Q: What does ML-r2SCAN give for Ni5Ge7 [I4mm]?
A: The imaginary dielectric function ε_2 (interband only) at 0.5 eV is 80.

Task: estimate the ML-r2SCAN result for Al4ZnCu3Ag4 [I4mm].
Answer: imaginary dielectric function ε_2 (interband only) at 0.5 eV 61